Machine-learning estimates, not calculations

Crystal & Method & Remark & Work of separation [J m-2] \\
\hline
FePt(001)/AcOBr(001) & ML-r2SCAN+rVV10 & this method failed a lab check: work of separation & 0.72 \\
TiSi$_2$(010) [Cmcm]/ScB$_{12}$(110) & ML-r2SCAN+rVV10 & - & 3.92 \\
NdZn(100)/TbMg(110) & ML-r2SCAN+rVV10 & - & 1.91 \\
Ca(001)/fluorite-type CaF$_2$(110) interface & ML-r2SCAN+rVV10 & this method failed a lab check: a work of adhesion's change between two substrates & 0.6 \\